Values estimated by a neural network for materials that may not exist (not first-principles results):

ML-r²SCAN run on Cu1 Mo26 (space group Im-3m, #229) finished: estimated band gap = 0.0 eV
ML-r²SCAN run on La4 Mn1 Zn3 (space group P4/mmm, #123) finished: estimated band gap = 0.0 eV
ML-r²SCAN run on Ba2 C4 N4 S3 Te1 (space group Pccm, #49) finished: estimated band gap = 2.9 eV
ML-r2SCAN+rVV10 run on Al2 Au1 Ba2 (space group C2/m, #12) finished: estimated band gap = 0.0 eV
ML-r²SCAN run on MgSeO4·H2O (space group C2/c) finished: estimated band gap = 4.7 eV
ML-r²SCAN run on Er1 Hf2 N3 O3 Ti1 (space group P-1, #2) (remark: 4f levels left out) finished: estimated band gap = 2.1 eV
ML-r²SCAN run on Ir2 Ni1 V1 (space group R-3m, #166) finished: estimated band gap = 0.0 eV
ML-r²SCAN run on WMoO6 (space group P-6) finished: estimated band gap = 2.4 eV
ML-r²SCAN run on Ca1 Mg1 O6 Ta1 Y1 (space group Pc, #7) finished: estimated band gap = 5.0 eV
ML-r2SCANh run on Ga1 O3 Pr1 (space group R-3c, #167) (remark: 4f levels left out) finished: estimated band gap = 5.5 eV
ML-r2SCAN+U run on Ca1 Cu1 Ni3 O16 Ru4 Zn3 (space group P-1, #2) finished: estimated band gap = 0.2 eV
ML-r2SCAN+rVV10 run on Cd1 Ge1 Mg1 Te4 (space group I-4, #82) finished: estimated band gap = 1.2 eV
ML-r2SCAN+rVV10 run on S18H14IGe3 (space group P-1) finished: estimated band gap = 1.2 eV
ML-GGA-PBEsol run on Ag1 Au1 Zn6 (space group P-6m2, #187) finished: estimated band gap = 0.0 eV
ML-r2SCAN+rVV10 run on C₁₂H₂₄Br₂BaN₆O₇ (space group C2, #5) finished: estimated band gap = 4.7 eV
ML-r²SCAN run on PtCuBe2 (space group P4/mmm) finished: estimated band gap = 0.0 eV
ML-r²SCAN run on Li4Y3ThS8 (space group R-3m) finished: estimated band gap = 0.0 eV
ML-r²SCAN run on MnNiRh2 (space group P63/mmc) finished: estimated band gap = 0.0 eV
ML-r2SCAN+rVV10 run on Cs1 K4 Mn4 Rb3 S8 (space group Cm, #8) finished: estimated band gap = 2.2 eV
ML-r²SCAN run on O2 Tl1 Zn1 (space group P4/mmm, #123) finished: estimated band gap = 0.0 eV
ML-r²SCAN run on Ca1 Pb2 Pd1 (space group Cmcm, #63) finished: estimated band gap = 0.0 eV
ML-r²SCAN run on Be1 Cd3 Se4 (space group Fd-3m, #227) finished: estimated band gap = 1.1 eV
ML-r²SCAN run on Ag1 Ga2 Li1 S4 (space group I-4, #82) finished: estimated band gap = 2.5 eV
ML-r2SCAN+rVV10 run on Ti2Hg2Zn (space group I4/mmm) finished: estimated band gap = 0.0 eV